# Neural-network predictions for possibly hypothetical materials

Crystal	Space group	Method	α_e [Å³ per formula unit]
strontium magnesium molybdenum oxide (Sr2MgMo3O12)	I-42d	ML-r²SCAN+U and HSE06	27
Mg4B6O12Te	P2_1	ML-DFT (r2SCAN)	25
BeFe2(PO4)2	P2_1/c	ML-hybrid DFT (HSE06)	13
Tl2BaGeO4	I-42m	ML-DFT (r2SCAN)	20
strontium bismuth fluoride (SrBi5F17)	P1	ML-hybrid DFT (HSE06)	30
barium strontium niobium oxide (Ba3SrNb4O14)	P-3	ML-DFT (r2SCAN)	44
Mn(SO4)2 (manganese(IV) sulfate)	P2_1/c	ML-hybrid DFT (HSE06)	15
LiMnO4·3H2O	P6_3mc	ML-hybrid DFT (HSE06)	12